SrSeO4 (strontium selenate) [Cmce]
functional: ML-r²SCAN
VB1–VB2 splitting: 0.00 eV

Sr3Zr10Zn5Ag3Ru12 [R-3m]
functional: ML-r²SCAN
volume-normalised absorption cross-section of a small spherical particle in water over 400–700 nm: 12 μm²/μm³

MnPd4Sb [C2/m]
functional: ML-r²SCAN
ε2 at 3 eV excluding the intraband (Drude) term: 12

C14H10O6U [C2/m]
functional: ML-r²SCAN+rVV10
phonon free energy Fph(1000 K): 19 meV per atom

Sr2YAg [P4mm]
functional: ML-r²SCAN
unscreened Drude plasma energy: 2.4 eV

Ba2LaSbO6 [R-3]
functional: ML-r²SCAN
phonon free energy Fph(298 K): 9 meV per atom

Na3Al2CrO6 [C2/m]
functional: ML-HSE
estimated Eg (direct): 5.6 eV

IrZn3As3 [Fm-3m]
functional: ML-r²SCAN+rVV10
energy of cohesion: 3.2 eV atom⁻¹

TlIn3Si2Te2 (1 0 1) surface [I-42d], from the bulk band edges
functional: ML-HSE
electron affinity: 4.2 eV

Ba3Mo2O [Pbam]
functional: ML-r²SCAN+rVV10
D(EF) with spin-orbit interaction: 0.49 per eV per atom

GdTiTaO6 (gadolinium titanium tantalate) [Pnc2], (0 1 0) face, from the bulk band edges
functional: ML-r²SCAN
electron affinity: 4.0 eV

SbMnCo4Si2 [R-3m]
functional: ML-r²SCAN
reflectance at 633 nm: 45 %